Estimated by a model fitted to DFT

estimated r²SCAN+rVV10 predicts that YGe(010) (Cmcm)/Tm(10-11) (P6₃/mmc) has a W_sep of 2.4 J/m². estimated r²SCAN+rVV10 gives Pb(111) (Fm-3m)/BaPbO₃(110) (Imma) (remark: this method failed a lab check: work of separation) a W_sep of 1.5 J/m². estimated r²SCAN+rVV10 gives Mo₃Si(100) (Pm-3n)/CaZn₂P₂(0001) (P-3m1) (remark: this method failed a lab check: work of separation) a W_sep of 2.6 J/m². estimated r²SCAN+rVV10 gives Fm-3m YSe(100) on Pnma LaInO3(100) (remark: this method failed a lab check: work of separation) a W_sep of 1.6 J/m². estimated r²SCAN+rVV10 gives MoB(001) (I4₁/amd)/Hf₃Si₂(100) (P4/mbm) a W_sep of 4 J/m². estimated r²SCAN+rVV10 predicts that Zr₉S₂(001) (I4₁/amd)/W₅Si₃(100) (I4/mcm) has a W_sep of 4.2 J/m². estimated r²SCAN+rVV10 predicts that P21/m NbSe3(001) on R3m MoS2(0001) (remark: this method failed a lab check: work of separation) has a W_sep of 0.3 J/m². estimated r²SCAN+rVV10 gives Fm-3m Ag(100) on P42/mnm MoO2(100) a W_sep of 0.9 J/m².